{"formula": "La3NiPt intermetallic", "sg": "No. 11", "xc": "ML-DFT-r2SCAN", "Drude plasma frequency [eV]": 2.37}
{"formula": "sodium lithium chromium oxide (NaLiCr2O7)", "sg": "No. 63", "case": "Cl incorporated on the O sublattice (ClO), at the chemical potential limit most favorable to the defect", "xc": "ML-r²SCAN with HSE06 band edges", "remark": "further charges may be stable", "ΔH_f (E_F = E_VBM + E_g/2) [eV]": 1.08}
{"formula": "LiCu2PS4", "sg": "No. 31", "xc": "ML-DFT-r2SCAN", "high-frequency relative permittivity": 6.53}
{"formula": "Tl2W2O7", "sg": "C2", "xc": "ML-r²SCANh", "remark": "without LO-TO splitting", "top zone-centre optical mode [cm⁻¹]": 963}
{"formula": "LaB6(111) deposited on AlTaO4(010)", "xc": "ML-r²SCAN+rVV10", "remark": "this method failed a lab check", "work per unit area to separate the interface into two free surfaces [J m-2]": 0.96}
{"formula": "calcium arsenide (CaAs2)", "sg": "No. 62", "xc": "ML-DFT-r2SCAN", "G [GPa]": 31.0}
{"formula": "Rh6SiSb", "sg": "No. 225", "xc": "ML-DFT-r2SCAN", "bulk modulus B [GPa]": 248}
{"formula": "barium ruthenium titanium oxide (Ba2RuTiO6)", "sg": "No. 225", "case": "(3 3 1) facet, from the bulk band edges", "xc": "ML-DFT-r2SCAN", "valence band maximum below the vacuum level [eV]": 4.37}
{"formula": "Sc2Ni8P", "sg": "Amm2", "case": "(111) surface", "xc": "ML-DFT-r2SCAN", "γ_surf [J m-2]": 2.05}
{"formula": "Bi3CuS5", "sg": "C2/m", "xc": "ML-DFT-r2SCAN", "hole mass [m_0]": 0.77}
{"formula": "RbZn2(HAsO4)(AsO4)", "sg": "No. 2", "case": "interstitial O (O_i)", "xc": "ML-r²SCAN with HSE06 band edges", "remark": "further charges may be stable", "transition level ε(+/0) measured from the VBM [eV]": 1.46}
{"formula": "K2BaMg(VO4)2(10-10) surface", "sg": "No. 147", "case": "from the bulk band edges", "xc": "ML-DFT-HSE06", "valence band maximum below the vacuum level [eV]": 6.80}
{"formula": "Pr2HoHfO4", "sg": "C2/c", "case": "(20-1) surface", "xc": "ML-RPBE", "ΔE_N (RPBE) [eV]": -1.35}
{"formula": "Na4Li3Nb4CuRu4O24", "sg": "No. 1", "xc": "ML-DFT-HSE06", "predicted band gap E_g [eV]": 1.47}
{"formula": "Hg2LuAg3O7", "sg": "Pmmm", "xc": "ML-DFT-PBEsol", "ΔH_f [eV atom⁻¹]": -0.77}
{"formula": "copper bismuth tungsten oxide (Cu3Bi3W13O41)", "sg": "No. 76", "xc": "ML-DFT-r2SCAN", "Drude plasma frequency [eV]": 1.47}